Surrogate-model predictions

According to ML-estimated r2SCAN+rVV10, the Gd2BiO2 (101)/NiB (110) interface has an interfacial work of separation of 1.71 J/m^2. According to ML-estimated r2SCAN+rVV10, the AgCl (110)/ZnSe (110) interface has an interfacial work of separation of 0.96 J/m^2. According to ML-estimated r2SCAN+rVV10, Pm-3m LaSn3(100) on Fm-3m Co(100) has an interfacial work of separation of 3.12 J/m^2. According to ML-estimated r2SCAN+rVV10, the MoSi2 (001)/Sc5Si3 (0001) interface has an interfacial work of separation of 3.23 J/m^2. At the ML-estimated r2SCAN+rVV10 level, Ibam Ba2ZnAs2(010) on F-43m SiGe(110) shows an interfacial work of separation of 0.79 J/m^2. At the ML-estimated r2SCAN+rVV10 level, ScN (001) covered by Bi (0001) (remark: this method failed its lab check) shows an interfacial work of separation of 0.49 J/m^2. According to ML-estimated r2SCAN+rVV10, the Y4C5 (110)/PtS (101) interface (remark: this method failed a lab check: work of separation) has an interfacial work of separation of 2.18 J/m^2. According to ML-estimated r2SCAN+rVV10, the ScTe (10-10)/MoP (10-11) interface has an interfacial work of separation of 1.49 J/m^2. At the ML-estimated r2SCAN+rVV10 level, the TiAl3 (112)/Hf5Ge3 (10-10) interface shows an interfacial work of separation of 3.53 J/m^2. At the ML-estimated r2SCAN+rVV10 level, Pm-3m TmAu(110) on Fm-3m YSb(100) shows an interfacial work of separation of 1.39 J/m^2. At the ML-estimated r2SCAN+rVV10 level, Ti5Si3 (10−10) covered by Sc (0001) (remark: this method has passed no lab check, and failed one on pairs that react) shows an interfacial work of separation of 3.26 J/m^2. According to ML-estimated r2SCAN+rVV10, the Cu3Au (110)/K2S (111) interface (remark: this method failed a lab check: work of separation) has an interfacial work of separation of 0.73 J/m^2.